Estimates, from a fitted model

# ML-estimated thermal conductivity k [W/(m K)]; ML-estimated polycrystalline bulk modulus [GPa]
samarium zinc antimonide SmZn2Sb2, 10.7 58
Sc2Ge2S7, 2.53 41
Nd3Fe5P3RuO21, 3.27 130
GaSiTe3, 1.06 33
niobium hafnium arsenide Nb0.88Hf0.12As, 5.5 170
rubidium iron cobalt fluoride RbFeCoF5, 1.78 58
barium europium mercury telluride BaEu2HgTe5, 0.56 34
Mg2Ge0.62Si0.38 (space group Fm-3m), 3.83 54